Surrogate-model predictions

1. tetragonal NbAs(103) deposited on fcc Th(110): ML-estimated r²SCAN+rVV10 work of separation 2.8 J/m²
2. cubic ScS(100) deposited on fluorite CaF2(110): ML-estimated r²SCAN+rVV10 (remark: this method failed a lab check: work of separation) work of separation 1 J/m²
3. orthorhombic Pt2Ge3(100) deposited on C15 NdMg2(111): ML-estimated r²SCAN+rVV10 work of separation 3.1 J/m²
4. I4/mcm Co2B(211) on P4/nmm ZrSiS(001): ML-estimated r²SCAN+rVV10 work of separation 1.5 J/m²
5. Pm-3m SrTiO3(100) on P-3m1 MgBe2N2(10-11): ML-estimated r²SCAN+rVV10 work of separation 1 J/m²
6. WC-type ZrTe(10-10) deposited on orthorhombic Gd3NbO7(010): ML-estimated r²SCAN+rVV10 (remark: this method failed a lab check: work of separation) work of separation 0.8 J/m²
7. cubic MgAl2O4(100) deposited on cubic LiCl(100): ML-estimated r²SCAN+rVV10 work of separation 1 J/m²
8. TiN(001) on a C40-type NbSi2(11−21) substrate: ML-estimated r²SCAN+rVV10 (remark: this method has passed no lab check, and failed one on pairs that react) work of separation 2.3 J/m²
9. cubic ZrRh3(111) deposited on cubic ScAl3(111): ML-estimated r²SCAN+rVV10 work of separation 4.7 J/m²
10. Pnma Co2Si(100) on Cmcm NbB(010): ML-estimated r²SCAN+rVV10 work of separation 6.1 J/m²
11. monoclinic MoO2(010) deposited on Cu3Au-type PaIr3(100): ML-estimated r²SCAN+rVV10 work of separation 2.4 J/m²
12. orthorhombic Ti3B4(001) deposited on fluorite CaF2(110): ML-estimated r²SCAN+rVV10 (remark: this method failed a lab check: work of separation) work of separation 1 J/m²
13. R-3m Bi2Te2S(0001) on P-3m1 MgBr2(0001): ML-estimated r²SCAN+rVV10 work of separation 0.2 J/m²
14. hexagonal SrAg5(11-21) deposited on monoclinic TaON(100): ML-estimated r²SCAN+rVV10 (remark: this method failed a lab check: work of separation) work of separation 1.3 J/m²
15. rhombohedral BiFeO3(11-20) deposited on orthorhombic LaGaO3(001): ML-estimated r²SCAN+rVV10 work of separation 2.9 J/m²
16. δ-Ni2Si(100) deposited on rhombohedral BaNiF6(10-10): ML-estimated r²SCAN+rVV10 (remark: this method failed a lab check: work of separation) work of separation 1.9 J/m²
17. Pm-3m MgAu(111) on R-3m Ti5Al2C3(0001): ML-estimated r²SCAN+rVV10 work of separation 3.1 J/m²
18. Fm-3m Al(111) on Pm-3m Fe4N(111): ML-estimated r²SCAN+rVV10 work of separation 4.2 J/m²
19. tetragonal La2O2Te(102) deposited on tetragonal LiOH(001): ML-estimated r²SCAN+rVV10 work of separation 0.5 J/m²
20. Fd-3m TiW(111) [bcc (111)] on Pm-3m YbHg(111): ML-estimated r²SCAN+rVV10 work of separation 2.4 J/m²
21. orthorhombic Rb2P3(111) deposited on rhombohedral MoS2(0001): ML-estimated r²SCAN+rVV10 work of separation 0.5 J/m²
22. tetragonal TaO2(101) deposited on hexagonal MgTe(10-10): ML-estimated r²SCAN+rVV10 (remark: this method failed a lab check: work of separation) work of separation 0.6 J/m²
23. P4/nmm CuMnAs(100) on P63/mmc Hf(10-10): ML-estimated r²SCAN+rVV10 work of separation 3.2 J/m²
24. hexagonal Zr5Si3(10-10) deposited on tetragonal CaHCl(001): ML-estimated r²SCAN+rVV10 (remark: this method failed a lab check: work of separation) work of separation 0.7 J/m²